Estimated by a model fitted to DFT

crystal	method	remark	W_sep [J/m2]
Ir(001) on YB2(10−11) (aluminium diboride structure)	estimated r2SCAN+rVV10	this method has passed no lab check, and failed one on pairs that react	4.47
Pm-3m PrCd(100) on P-3m1 SiTe2(01-11)	estimated r2SCAN+rVV10	-	2.46
cubic cobalt disilicide (110)/C15 ZrW2(111) junction	estimated r2SCAN+rVV10	-	4.59
bcc niobium(110)/tetragonal pentavanadium trisilicide (110) junction	estimated r2SCAN+rVV10	-	4.61
cubic LuRh2(111)/hexagonal Pt2B(0001) junction	estimated r2SCAN+rVV10	-	4.24
Fm-3m NaBr(100) on Pmna PdP2O6(010)	estimated r2SCAN+rVV10	-	0.27
P43212 Y2Ge2O7(001) on Pnnm RuSb2(101)	estimated r2SCAN+rVV10	-	0.89
cubic TaIr3(110)/cubic potassium selenide (111) junction	estimated r2SCAN+rVV10	this method failed a lab check: work of separation	0.87
hexagonal yttrium diboride (10-10)/tetragonal dysprosium oxytelluride (101) junction	estimated r2SCAN+rVV10	this method failed a lab check: work of separation	2.3
fcc palladium(100)/tetragonal strontium orthotitanate (001) junction	estimated r2SCAN+rVV10	this method failed a lab check: work of separation	1.27
orthorhombic hafnium disilicide (010)/c-BN(111)A junction	estimated r2SCAN+rVV10	this method failed a lab check: work of separation	3.11
anti-Ruddlesden–Popper Ca4Bi2O(001)/rhombohedral NaTlO2(10-14) junction	estimated r2SCAN+rVV10	-	1.07
hexagonal molybdenum ditelluride (0001)/rhombohedral potassium lanthanum sulfide (10-14) junction	estimated r2SCAN+rVV10	-	0.34
Pm-3m NbO(100) on P4/mmm BaNb4O6(001)	estimated r2SCAN+rVV10	-	3.94
rhombohedral indium monoselenide (0001)/β-BaB2O4(11-20) junction	estimated r2SCAN+rVV10	-	0.29
rhombohedral Pd20Te7(11-20)/bcc tungsten(111) junction	estimated r2SCAN+rVV10	-	3.97